Learned estimates of DFT results for materials that may not exist:

## calcium orthogermanate (space group P21/c, No. 14)
ML-r2SCAN, quasi-harmonic to first order results
average linear CTE at room temperature (r2SCAN): 11.4 ppm/K

## Ga(010)/ML GeSe junction
ML-r2SCAN+rVV10 with HSE06 band edges results
remark: this method failed a lab check
φBn: 0.94 eV

## Mg7Ti5Be3O20 (space group I-42m)
ML-r2SCAN meta-GGA results
bulk modulus K: 176 GPa

## W(110)/ML WSi2N4 junction
ML-r2SCAN+rVV10 with HSE06 band edges results
remark: this method failed a lab check
φBn: 1.09 eV

## TiAl4C4 (space group I4/m, No. 87), C and Ti on each other's sites, charge: 0
ML-r2SCAN meta-GGA results
energy cost of swapping two nearby atoms: 6.97 eV

## C4H6N2O4 (space group Pna21)
ML-r2SCAN meta-GGA results
high-frequency dielectric constant ε∞: 2.60

## Pm-3n Nb3Sn(100) on I-42d CaGeN2(001)
ML-r2SCAN+rVV10 with HSE06 band edges results
remark: this method failed a lab check
φBn: 1.83 eV

## Fr2MoS4 (100) (space group Pnma, No. 62), from the bulk band edges
ML-HSE06 hybrid DFT results
ionization potential: 5.68 eV

## C2H6N4O4AsCs (space group Fdd2)
ML-HSE06 hybrid DFT results
high-frequency dielectric constant ε∞: 2.53

## Fm-3m PbSe(100)/I4/mmm SrO2(001) interface
ML-r2SCAN+rVV10 with HSE06 band edges results
valence band offset Ev(PbSe) − Ev(SrO2): 1.83 eV

## PtB10C4 (100) (space group C2, No. 5)
ML-r2SCAN meta-GGA results
γ_surf: 2.25 J m-2

## 2L-LuBiS3
ML-r2SCAN+rVV10 results
remark: this method failed a lab check
work of separation: 0.298 J m-2